Surrogate-model predictions

{"formula": "Fm-3m Rh(100) on P63/mmc NiAs(10-10)", "xc": "estimated r2SCAN+rVV10", "work of separation (WoS) [J m⁻²]": 3.5}
{"formula": "Pnma TiB (001) on I-42d AgGaSe2 (101)", "xc": "estimated r2SCAN+rVV10", "remark": "this method failed a lab check: work of separation", "work of separation (WoS) [J m⁻²]": 2.68}
{"formula": "I-42d AgAlS2 (101) on C2/c MgGeO3 (110)", "xc": "estimated r2SCAN+rVV10", "work of separation (WoS) [J m⁻²]": 0.99}
{"formula": "Pm-3m YPd3 (100) on P4/mmm FePt (101)", "xc": "estimated r2SCAN+rVV10", "work of separation (WoS) [J m⁻²]": 3.18}
{"formula": "Pnma TiSi (110) on Pm-3m ThRh3 (110)", "xc": "estimated r2SCAN+rVV10", "work of separation (WoS) [J m⁻²]": 4.8}
{"formula": "P63mc MgTe (10-10) on R-3m NaHF2 (11-20)", "xc": "estimated r2SCAN+rVV10", "work of separation (WoS) [J m⁻²]": 0.48}
{"formula": "Pnnm PtGe2(110) on F-43m AlSb(100)", "xc": "estimated r2SCAN+rVV10", "remark": "this method failed a lab check: work of separation", "work of separation (WoS) [J m⁻²]": 1.26}
{"formula": "P4/nmm Ta2Se (001) on Pm-3m HoMg (100)", "xc": "estimated r2SCAN+rVV10", "work of separation (WoS) [J m⁻²]": 1.63}
{"formula": "Fm-3m Pt (110) on P63/m Ti3Se4 (10-10)", "xc": "estimated r2SCAN+rVV10", "work of separation (WoS) [J m⁻²]": 2.84}
{"formula": "P3121 AlPO4 (10-10) on P21 HfZrO4 (10-2) [ferroelectric hafnia (210)]", "xc": "estimated r2SCAN+rVV10", "work of separation (WoS) [J m⁻²]": 1.58}
{"formula": "P-62m Pd2Si (0001) on Fm-3m CaF2 (111)", "xc": "estimated r2SCAN+rVV10", "remark": "this method failed a lab check: work of separation", "work of separation (WoS) [J m⁻²]": 0.52}
{"formula": "Pm-3m NbO(100) on F-43m VFeSb(100)", "xc": "estimated r2SCAN+rVV10", "remark": "this method failed a lab check: work of separation", "work of separation (WoS) [J m⁻²]": 3.55}